Machine-learning estimates for known or invented materials.

When La on Ca's site in Ca6Mg7Cu4Sb2As8 in P1 (in the growth that favours it most) is calculated with ML-r²SCAN with HSE06 band edges (remark: further charges may be stable), the formation energy (E$_{F}$ = E$_{g}$/2) is 0.62 eV.
When interstitial H in Pb4Zr3TiO12 in P1 (in the growth that favours it most) is calculated with ML-r²SCAN with HSE06 band edges (remark: further charges may be stable), the formation energy (E$_{F}$ = E$_{g}$/2) is 0.57 eV.
When Ta on Ca's site in K2CaTaAs3 in P2 (in the growth that favours it most) is calculated with ML-r²SCAN+rVV10 with HSE06 band edges (remark: further charges may be stable), the formation energy (E$_{F}$ = E$_{g}$/2) is 1.73 eV.
We ran ML-r²SCAN with HSE06 band edges on S on N's site in MgGa2GeN4 in I-42m (in the growth that favours it most) (remark: further charges may be stable) and found that its formation energy (E$_{F}$ = E$_{g}$/2) is 1.72 eV.
When Mg-site Mn in B1 magnesium monoxide (in the growth that favours it most) is calculated with ML-r²SCAN with HSE06 band edges (remark: further charges may be stable), the formation energy (E$_{F}$ = E$_{g}$/2) is 0.10 eV.
When H in an interstitial position in ordered CuInTe$_{1.5}$S$_{0.5}$ in C2 is calculated with an ML model of the study of a defect (r²SCAN+rVV10, against HSE06's band edges) (remark: further charges may be stable), the ΔH$_{f}$ of the defect at E$_{F}$ = E$_{VBM}$ + E$_{g}$/2 in its most favorable growth limit is 1.71 eV.
We ran ML-r²SCAN+rVV10 with HSE06 band edges on Se-site F in HgIn$_{4}$As$_{4}$Se in R3m (in the growth that favours it most) (remark: further charges may be stable) and found that its formation energy (E$_{F}$ = E$_{g}$/2) is 0.68 eV.
We ran ML-r²SCAN with HSE06 band edges on S-site O in palladium monosulfide in P4$_{2}$/m (in the growth that favours it most) (remark: further charges may be stable) and found that its formation energy (E$_{F}$ = E$_{g}$/2) is 0.63 eV.
When Mn in an interstitial position in InAl$_{2}$P$_{3}$ in Cc is calculated with an ML model of the study of a defect (r²SCAN, against HSE06's band edges) (remark: further charges may be stable), the ΔH$_{f}$ of the defect at E$_{F}$ = E$_{VBM}$ + E$_{g}$/2 in its most favorable growth limit is 1.84 eV.
When a Ru vacancy defect in RuSi$_{2}$ in Cmce (in the growth that favours it most) is calculated with ML-r²SCAN with HSE06 band edges (remark: further charges may be stable), the formation energy (E$_{F}$ = E$_{g}$/2) is 2.46 eV.
When In-site La in ordered AgIn$_{0.5}$Al$_{0.5}$Se$_{2}$ in I$\bar{4}$ (in the growth that favours it most) is calculated with ML-r²SCAN+rVV10 with HSE06 band edges (remark: further charges may be stable), the formation energy (E$_{F}$ = E$_{g}$/2) is 1.34 eV.
We ran an ML model of the study of a defect (r²SCAN, against HSE06's band edges) on interstitial H in Ca2HgO2Cl2 in C2/m (remark: further charges may be stable) and found that its ΔH$_{f}$ of the defect at E$_{F}$ = E$_{VBM}$ + E$_{g}$/2 in its most favorable growth limit is 0.88 eV.
We ran ML-r²SCAN with HSE06 band edges on a F vacancy defect in ordered Rb$_{0.75}$K$_{0.25}$BF$_{4}$ in P2$_{1}$/m (in the growth that favours it most) (remark: further charges may be stable) and found that its formation energy (E$_{F}$ = E$_{g}$/2) is -0.09 eV.
We ran ML-r²SCAN with HSE06 band edges on Al-site Mg in Sr$_{6}$ScAl(BO$_{3}$)$_{6}$ in R$\bar{3}$ (in the growth that favours it most) (remark: further charges may be stable) and found that its formation energy (E$_{F}$ = E$_{g}$/2) is -1.09 eV.
When interstitial Ge in GeTaN$_{3}$ in Pmn2$_{1}$ (in the growth that favours it most) is calculated with ML-r²SCAN with HSE06 band edges (remark: further charges may be stable), the formation energy (E$_{F}$ = E$_{g}$/2) is 1.39 eV.
When a Rb vacancy defect in RbLuO$_{2}$ in R$\bar{3}$m (in the growth that favours it most) is calculated with ML-r²SCAN with HSE06 band edges (remark: further charges may be stable), the formation energy (E$_{F}$ = E$_{g}$/2) is -0.51 eV.
We ran ML-r²SCAN with HSE06 band edges on Ag vacancy in Ag2CuBrS4 in I-4 (in the growth that favours it most) (remark: further charges may be stable) and found that its formation energy (E$_{F}$ = E$_{g}$/2) is 0.13 eV.
When a Te antisite on the Mg site in ordered MgTe$_{0.25}$Se$_{0.75}$ in R3m (in the growth that favours it most) is calculated with ML-r²SCAN+rVV10 with HSE06 band edges (remark: further charges may be stable), the formation energy (E$_{F}$ = E$_{g}$/2) is 2.39 eV.
When Si-site vanadium in lanthanum pyrosilicate in C2/m (in the growth that favours it most) is calculated with ML-r²SCAN with HSE06 band edges (remark: further charges may be stable), the formation energy (E$_{F}$ = E$_{g}$/2) is 0.58 eV.
We ran ML-r²SCAN with HSE06 band edges on La vacancy in RaLa2CoS5 in I4/mcm (in the growth that favours it most) (remark: further charges may be stable) and found that its formation energy (E$_{F}$ = E$_{g}$/2) is 1.39 eV.
When Li on Sr's site in SrAl2S4 in Fddd (in the growth that favours it most) is calculated with ML-r²SCAN with HSE06 band edges (remark: further charges may be stable), the formation energy (E$_{F}$ = E$_{g}$/2) is 0.24 eV.
When Na in an interstitial position in ZnTe$_{6}$O$_{13}$ in R$\bar{3}$ is calculated with an ML model of the study of a defect (r²SCAN+rVV10, against HSE06's band edges) (remark: further charges may be stable), the ΔH$_{f}$ of the defect at E$_{F}$ = E$_{VBM}$ + E$_{g}$/2 in its most favorable growth limit is 1.32 eV.
When H in an interstitial position in ordered Sb$_{2}$Se$_{2.625}$S$_{0.375}$ in P$\bar{1}$ is calculated with an ML model of the study of a defect (r²SCAN+rVV10, against HSE06's band edges) (remark: further charges may be stable), the ΔH$_{f}$ of the defect at E$_{F}$ = E$_{VBM}$ + E$_{g}$/2 in its most favorable growth limit is 0.98 eV.
When H in an interstitial position in LiIrS$_{2}$ in I$\bar{4}$2m is calculated with an ML model of the study of a defect (r²SCAN+rVV10, against HSE06's band edges) (remark: further charges may be stable), the ΔH$_{f}$ of the defect at E$_{F}$ = E$_{VBM}$ + E$_{g}$/2 in its most favorable growth limit is 1.99 eV.